Surrogate-model predictions

Calculations on an orthorhombic Cr3C2(100)/tetragonal TiGa3(001) junction with ML-estimated r2SCAN+rVV10 yield a work per unit area to separate the interface into two free surfaces of 4.04 J m-2.
Calculations on a cubic Sc3InN(110)/tetragonal Sr4As2O(001) junction with ML-estimated r2SCAN+rVV10 (remark: this method failed a lab check: work of separation) yield a work per unit area to separate the interface into two free surfaces of 1.34 J m-2.
With ML-estimated r2SCAN+rVV10, we obtain for Fm-3m YB12(110) on Fd-3m C(110) (remark: this method failed a lab check: work of separation) a work per unit area to separate the interface into two free surfaces of 5.53 J m-2.
With ML-estimated r2SCAN+rVV10, we obtain for a rhombohedral LaCuO3(11-20)/fcc Rh(100) junction a work per unit area to separate the interface into two free surfaces of 2.85 J m-2.
With ML-estimated r2SCAN+rVV10, we obtain for a Heusler Co2FeSi(110)/orthorhombic LaGaO3(001) junction (remark: this method failed a lab check: work of separation) a work per unit area to separate the interface into two free surfaces of 1.79 J m-2.
Calculations on a cubic HfC(100)/rhombohedral PdCoO2(0001) junction with ML-estimated r2SCAN+rVV10 yield a work per unit area to separate the interface into two free surfaces of 3.88 J m-2.
Calculations on a cubic HoTl(100)/cubic Fe(110) junction with ML-estimated r2SCAN+rVV10 yield a work per unit area to separate the interface into two free surfaces of 3.38 J m-2.
Calculations on a cubic Ir3Ge7(100)/loellingite FeAs2(101) junction with ML-estimated r2SCAN+rVV10 (remark: this method failed a lab check: work of separation) yield a work per unit area to separate the interface into two free surfaces of 2.2 J m-2.
Calculations on a rhombohedral CuFeO2(01-12)/trigonal CaMg2N2(0001) junction with ML-estimated r2SCAN+rVV10 yield a work per unit area to separate the interface into two free surfaces of 1.39 J m-2.
Calculations on I4/mmm NbGa3(101) on Fd-3m YNi2(110) with ML-estimated r2SCAN+rVV10 yield a work per unit area to separate the interface into two free surfaces of 3.74 J m-2.
Calculations on a C40 TaGe2(10-10)/hexagonal Cr2AlC(0001) junction with ML-estimated r2SCAN+rVV10 yield a work per unit area to separate the interface into two free surfaces of 4.13 J m-2.
Calculations on an orthorhombic Cd2GeAs4(100)/hexagonal SrAgP(0001) junction with ML-estimated r2SCAN+rVV10 yield a work per unit area to separate the interface into two free surfaces of 1.06 J m-2.
With ML-estimated r2SCAN+rVV10, we obtain for Fddd TiGe2(111) on Cmcm Pd3Te2(010) a work per unit area to separate the interface into two free surfaces of 1.93 J m-2.
With ML-estimated r2SCAN+rVV10, we obtain for a hexagonal WC(11-20)/columbite CaNb2O6(100) junction (remark: this method failed a lab check: work of separation) a work per unit area to separate the interface into two free surfaces of 1.4 J m-2.
With ML-estimated r2SCAN+rVV10, we obtain for an orthorhombic YGe(111)/tetragonal BAsO4(100) junction (remark: this method failed a lab check: work of separation) a work per unit area to separate the interface into two free surfaces of 1.68 J m-2.
With ML-estimated r2SCAN+rVV10, we obtain for a hexagonal C(0001)/fluorite-type PrH2(111) junction a work per unit area to separate the interface into two free surfaces of 0.71 J m-2.
With ML-estimated r2SCAN+rVV10, we obtain for a tetragonal PtS(101)/tetragonal SnO2(100) junction a work per unit area to separate the interface into two free surfaces of 0.79 J m-2.
Calculations on a cubic TiW(110) [bcc (110)]/orthorhombic Pd3B(001) junction with ML-estimated r2SCAN+rVV10 yield a work per unit area to separate the interface into two free surfaces of 4.42 J m-2.
With ML-estimated r2SCAN+rVV10, we obtain for a fcc Cu(100)/cubic Li3Sb(111) junction (remark: this method failed a lab check: work of separation) a work per unit area to separate the interface into two free surfaces of 1.31 J m-2.
With ML-estimated r2SCAN+rVV10, we obtain for a cubic Si(100)/hexagonal CaP(10-10) junction a work per unit area to separate the interface into two free surfaces of 1.87 J m-2.
Calculations on a cubic LaB6(111)/cubic YPd3(111) junction with ML-estimated r2SCAN+rVV10 yield a work per unit area to separate the interface into two free surfaces of 3.26 J m-2.
Calculations on a cubic RuAl(100)/rhombohedral Bi(01-12) junction with ML-estimated r2SCAN+rVV10 yield a work per unit area to separate the interface into two free surfaces of 3.48 J m-2.
Calculations on a cubic BeS(111)B/CaFe2O4-type SrY2O4(100) junction with ML-estimated r2SCAN+rVV10 yield a work per unit area to separate the interface into two free surfaces of 1.31 J m-2.
With ML-estimated r2SCAN+rVV10, we obtain for a hexagonal Pd2Ge(10-10)/hexagonal PtSn(10-11) junction a work per unit area to separate the interface into two free surfaces of 2.78 J m-2.